Output of a DFT surrogate for possibly hypothetical materials (not calculations):

hexagonal Al3As in P6_3/mmc, hexagonal, interstitial Al (Al_i) diffusion, path: the easiest; ML-r2SCAN on a learned potential's paths; migration energy: 0.26 eV
In3Al2N5 in Pna21; ML-r2SCAN meta-GGA (remark: without LO-TO splitting); highest-frequency Γ mode without LO–TO splitting: 748 1/cm